Surrogate-model predictions

{"formula": "cubic CoSi₂(110)/rhombohedral La₄Ti₃O₁₂(101̄4) junction", "xc": "surrogate r²SCAN+rVV10", "remark": "this method failed a lab check: work of separation", "ideal work of separation (W_sep) [J/m^2]": 1.06}
{"formula": "orthorhombic Ni₃B(010)/hexagonal SrCuAs(0001) junction", "xc": "surrogate r²SCAN+rVV10", "remark": "this method failed a lab check: work of separation", "ideal work of separation (W_sep) [J/m^2]": 2.1}
{"formula": "orthorhombic IrSi(011)/rhombohedral KYS₂(0001) junction", "xc": "surrogate r²SCAN+rVV10", "remark": "this method failed a lab check: work of separation", "ideal work of separation (W_sep) [J/m^2]": 0.41}
{"formula": "tetragonal Pt₂Si(101)/cubic Cu₃Au(111) junction", "xc": "surrogate r²SCAN+rVV10", "ideal work of separation (W_sep) [J/m^2]": 2.7}